None of the values below was calculated or measured; each is a machine-learned estimate of what the named method would yield. Some random noise has been added.

Next is Al2O3 (C2/m) with a single Bi atom replacing Al sitting right next to N substituting for O, where estimated HSE06 puts the neutral complex binding energy at about 4.7 eV.
Q: What is the estimated HSE06 attachment energy (one extra neutral interstitial joining a neutral cluster, positive if bound) for Zn at an interstitial site bound to the SeV complex in Ge? A: 4.2 eV.
Entry for substitutional Zr on the C site as a nearest neighbour of the Mn-on-C substitution in diamond: estimated HSE06 pair binding strength (energy by which the neutral pair lies below its separate neutral constituents) = 2.38 eV.
According to estimated r2SCAN, the relaxed work of separation (impurity left on the energetically preferred surface) for the In(101)/ZrO2(101) (tetragonal zirconia structure) stack with 7.0 atoms of N per square nanometre between the layers (remark: not checked against measurements) equals 0.3 J/m2.
The entry for the Pt(111)/SiO2(001) (α-cristobalite structure) junction incorporating 0.75 ML of Mg (remark: this method failed a lab check: a work of adhesion's change between two substrates) records the estimated r2SCAN+rVV10 work of adhesion (energy per area to part the interface into relaxed surfaces, leaving the impurity where the energy is lower) as 2.3 J/m².
If estimated HSE06 is used for the S interstitial immediately neighbouring Pt at an interstitial site in germanium, the resulting binding energy (drop in energy from two distant neutral defects to one neutral pair) is 0.8 eV.
Question: For SrSi on Si(110) with Ga occupying one Si site at the interface (remark: an idealized interface), what is the interface segregation energy (lowest-energy interface site minus semiconductor bulk site) in estimated r2SCAN? Answer: about -1.27 eV.
Note on an extra Li atom between lattice sites at the Si(001) face beneath a layer of amorphous Sc0.9Hf0.1O1.55 (remark: an idealized interface; a learned potential made the glass): segregation energy (energy change on moving the dopant from inside the semiconductor to its most stable interface site) with estimated r2SCAN is about -1.8 eV.
Based on estimated r2SCAN, the segregation energy per dopant atom for an interstitial Cl atom at the buried interface of Mg (hcp)-covered Si(110) (remark: an idealized interface) is estimated at -4.9 eV.
The value we adopt for the estimated r2SCAN best-site segregation energy of the Ni_i defect at the interface that Si(111) forms with CoSi (remark: an idealized interface) is -1.42 eV.
The table lists the estimated r2SCAN dopant segregation energy (positive if the dopant prefers the semiconductor interior to every interface site) for B at an interstitial site at an interface site in the amorphous Ti0.8B0.2O1.63N0.18/SiGe(001) stack (remark: an idealized interface; a learned potential made the glass) as -2.1 eV.
Question: For an interstitial Hf atom at the interface of Si(111) with an overlayer of NbO (relaxed from COD 1010410) (remark: an idealized interface), what is the minimum segregation energy (interface minus semiconductor interior, at the most favourable site) in estimated r2SCAN? Answer: -3.4 eV.
